compound; symmetry; system; functional; surface formation energy [J/m²]
Er3SbTe2; Immm; (110) surface; ML-r2SCAN+rVV10; 0.76
Hf₃BSe₂ (0001); P6₃/mmc; -; ML-r2SCAN meta-GGA; 1.18
Mg₄Si₂O₉H₂ (152); Imm2; -; ML-r2SCAN meta-GGA; 1.06
BeNi₂B₃ (010); Cmcm; -; ML-r2SCAN meta-GGA; 1.62